Estimated by a model fitted to DFT

Calculations on cubic RuAl(110) on cubic InAs(100) with ML-estimated r²SCAN+rVV10 (remark: this method failed a lab check: work of separation) yield a separation work of 2.39 J/m².
With ML-estimated r²SCAN+rVV10, we obtain for hexagonal Ru(101̄1) on rhombohedral NaInS₂(101̄4) (remark: this method failed a lab check: work of separation) a separation work of 2.12 J/m².
With ML-estimated r²SCAN+rVV10, we obtain for hexagonal Sr(0001) on cubic SrS(100) (remark: this method failed a lab check: work of separation) a separation work of 0.47 J/m².
Calculations on cubic SrPd₂(110) on hexagonal CrSi₂(101̄0) with ML-estimated r²SCAN+rVV10 (remark: this method failed a lab check: work of separation) yield a separation work of 3.16 J/m².
With ML-estimated r²SCAN+rVV10, we obtain for P63/mmc AuSn(10-11) on I4/mmm WSi2(110) a separation work of 2.05 J/m².
With ML-estimated r²SCAN+rVV10, we obtain for hexagonal Nb₂AlC(0001) on C15 PrMg₂(111) a separation work of 2.91 J/m².
Calculations on hexagonal Ru(101̄0) on tetragonal CoGa₃(111) with ML-estimated r²SCAN+rVV10 yield a separation work of 3.85 J/m².
Calculations on Fm-3m HoS(100) on I-42m Cu2CdSnS4(001) with ML-estimated r²SCAN+rVV10 (remark: this method failed a lab check: work of separation) yield a separation work of 1.29 J/m².
Calculations on Y(0001) deposited on NbO(110) with ML-estimated r²SCAN+rVV10 (remark: this method has passed no lab check, and failed one on pairs that react) yield an ideal work of separation (W_sep) of 3.29 J/m².
With ML-estimated r²SCAN+rVV10, we obtain for trigonal Sc₂C(0001) on tetragonal WSi₂(001) a separation work of 3.69 J/m².
Calculations on monoclinic ZrTe₃(001) on cubic BaZrO₃(100) with ML-estimated r²SCAN+rVV10 (remark: this method failed a lab check: work of separation) yield a separation work of 0.46 J/m².
With ML-estimated r²SCAN+rVV10, we obtain for Pd(001) deposited on BaWO₄(101) (remark: this method failed a lab check: a work of adhesion's change between two substrates) an ideal work of separation (W_sep) of 0.72 J/m².
Calculations on Re(0001) deposited on VSi-terminated V₃Si(001) with ML-estimated r²SCAN+rVV10 (remark: this method has passed no lab check, and failed one on pairs that react) yield an ideal work of separation (W_sep) of 5.53 J/m².
With ML-estimated r²SCAN+rVV10, we obtain for TiAl(101) deposited on PtCoO₂(112̄0) (remark: this method has passed no lab check, and failed one on pairs that react) an ideal work of separation (W_sep) of 4.02 J/m².
Calculations on orthorhombic CaAg(001) on hexagonal Mg(0001) with ML-estimated r²SCAN+rVV10 yield a separation work of 1.39 J/m².
Calculations on rock-salt MgO(100) on tetragonal MnO₂(110) with ML-estimated r²SCAN+rVV10 yield a separation work of 1.23 J/m².
Calculations on cubic TiC(100) on orthorhombic Ni₃B(010) with ML-estimated r²SCAN+rVV10 yield a separation work of 3.77 J/m².
Calculations on Pm-3m TbHg(100) on R-3c Fe2O3(01-12) with ML-estimated r²SCAN+rVV10 (remark: this method failed a lab check: work of separation) yield a separation work of 3.47 J/m².
With ML-estimated r²SCAN+rVV10, we obtain for Chevrel-phase Mo₃Te₄(011̄2) on cubic Ge(111) (remark: this method failed a lab check: work of separation) a separation work of 0.84 J/m².
Calculations on hexagonal Re(101̄1) on hexagonal Mg(0001) with ML-estimated r²SCAN+rVV10 yield a separation work of 3.1 J/m².
Calculations on cubic Fe(111) on orthorhombic SrGd₂O₄(100) with ML-estimated r²SCAN+rVV10 (remark: this method failed a lab check: work of separation) yield a separation work of 1.04 J/m².
Calculations on L12 HfIr₃(111) on monoclinic NbSb₂(101̄) with ML-estimated r²SCAN+rVV10 yield a separation work of 2.55 J/m².
With ML-estimated r²SCAN+rVV10, we obtain for tetragonal LaCuOS(001) on ilmenite-type CaSnO₃(101̄4) a separation work of 1.07 J/m².
Calculations on P4/mmm TiAl(110) on P63/mmc MoS2(0001) with ML-estimated r²SCAN+rVV10 (remark: this method failed a lab check: work of separation) yield a separation work of 1.09 J/m².